formula & space group & functional & result \\
\hline
monoclinic Ga$_{2}$AlAsSe$_{3}$ & No. 8 & ML-r2SCAN and r2SCAN+rVV10 & ε$_{inf}$ 7.39 \\
MgAs4 & P41212 & ML-DFT-r2SCAN & electronic part of the relative permittivity at the r²SCAN level 11.2 \\
rhombohedral CaLaAsS & No. 160 & ML-r2SCAN and r2SCAN+rVV10 & ε$_{inf}$ 8.1 \\
tetragonal RbZn$_{3}$Co$_{3}$F$_{16}$ & No. 82 & ML-DFT-HSE06 & ε$_{inf}$ 2.47 \\
tetragonal Ag$_{2}$IrF$_{6}$ & No. 136 & ML-DFT-HSE06 & ε$_{inf}$ 2.81 \\
Ra₂MnWO₆ & Fm-3m, cubic & ML-HSE06, on the structure from r2SCAN & high-frequency dielectric constant (HSE06) 4.36 \\
orthorhombic ZnSm$_{2}$O$_{4}$ & No. 62 & ML-DFT-HSE06 & ε$_{inf}$ 3.60 \\
orthorhombic K$_{7}$Na$_{7}$Ca$_{3}$Cu$_{7}$P$_{21}$ & No. 31 & ML-DFT-r2SCAN & ε$_{inf}$ 7.30 \\
Ca2AgF6 & P42/mnm & ML-DFT-HSE06 & ε$_{inf}$ 2.25 \\
monoclinic La$_{2}$TeO$_{5}$ & No. 15 & ML-DFT-r2SCAN & ε$_{inf}$ 4.36 \\
monoclinic ordered SnSe$_{0.5}$S$_{0.5}$ & No. 5 & ML-DFT-r2SCAN & electronic part of the relative permittivity at the r²SCAN level 12.6 \\
K2Sc2CrClF13 & Pbam & ML-DFT-r2SCAN & electronic part of the relative permittivity at the r²SCAN level 2.54 \\
triclinic RbZnBP$_{2}$O$_{8}$ & No. 2 & ML-DFT-HSE06 & ε$_{inf}$ 2.35 \\
rhombohedral InAsSe$_{3}$ & No. 148 & ML-DFT-r2SCAN & electronic part of the relative permittivity at the r²SCAN level 8.9 \\
trigonal ordered MgTe$_{0.5}$Se$_{0.5}$ & No. 156 & ML-r2SCAN and r2SCAN+rVV10 & ε$_{inf}$ 4.66 \\
Ba2PtSi2O7 & P-421m & ML-DFT-HSE06 & ε$_{inf}$ 3.05 \\